crystal	symmetry	system	theory	remark	result
CuAg₃S₂	R32, rhombohedral	-	ML-DFT-r2SCAN	-	ε_s 12
SnCdCu₂TeSe₃	Cm, monoclinic	Sb_Sn	ML-r2SCAN+rVV10 with HSE06 band edges	further charges may be stable	(0/+) donor level above the valence band 0.5 eV
non-crystalline As₁₅Sb₁₆Se₅₃S₁₆	-	-	ML-r2SCAN+D3	a learned potential made the glass	per-atom formation energy -0.1 eV per atom
Ta₃Au/GaN (0001) interface	-	-	ML-r2SCAN with HSE06 band edges	this method failed a lab check	n-type barrier height 0.4 eV
face-centered cubic Ag (111)/cubic PrB₆ (111)	-	-	ML-r2SCAN+rVV10	this method failed a lab check	interfacial work of separation 1.5 J m⁻²
M-fergusonite TaSmO₄	-	-	ML-DFT-HSE06	-	ε_s 19
CaCo4N4	I4/m	(310) surface	ML-RPBE	-	DFT (RPBE) adsorption energy for N* 0.6 eV
PbTiO₃/AgTaO₃ heterojunction on a (001) PbHf₀.₇₅Sn₀.₂₅O₃ substrate	-	-	an ML model of a dielectric-dependent hybrid + SOC	this method failed a lab check	conduction band step from the first layer to the second layer 0.4 eV
hexagonal TaB₂ (0001)/cubic GaN (110) contact	-	-	ML-r2SCAN+rVV10 with HSE06 band edges	this method failed a lab check	n-type barrier height 0.5 eV
(001)-oriented CH₃N₂ORb surface	Pbca, orthorhombic	from the bulk band edges	ML-r2SCAN+rVV10	-	ionisation energy 5.3 eV
Ni₃Ga in contact with amorphous Al₂O₃	-	-	ML-DFT-r2SCAN	a learned potential made the glass	rigid work of separation 1.1 J m⁻²
(001)-oriented RhBaF surface	P4/nmm, tetragonal	-	ML-DFT-r2SCAN	-	vacuum work function 1.5 eV
non-crystalline As₁₈Si₁₃Te₆₉	-	-	ML-r2SCAN+D3	a learned potential made the glass	per-atom formation energy 0.1 eV per atom
Zn₁₁NiSr	C2/m, monoclinic	Ni–Sr exchange defect, charge: 0	ML-DFT-r2SCAN	-	swap energy ΔE_swap for two nearby atoms 2.5 eV
LaScO₃/PbZrₓTi₁₋ₓO₃ (x = 0.25) heterojunction on a (001) PrScO₃ substrate	-	-	an ML model of a dielectric-dependent hybrid + SOC	this method failed a lab check	conduction band step from the first layer to the second layer -2.8 eV
Dy₄Co₂₁Si₁₀Ni₃Rh₆	Fm3̄m, cubic	-	ML-r2SCAN, quasi-harmonic to first order	-	r²SCAN orientation-averaged coefficient of linear thermal expansion at 300 K 10 ×10⁻⁶ K⁻¹